Estimates from a network trained on simulations for real and hypothetical materials (not first-principles results)

| compound | space group | functional | remark | highest zone-center phonon frequency [cm-1] |
|---|---|---|---|---|
| rhombohedral ScBiS₃ | R3m, rhombohedral | ML-HSEsol | without LO-TO splitting | 332 |
| Na2BaCdSb2 | P212121 | ML-r2SCAN+rVV10 | without LO-TO splitting | 181 |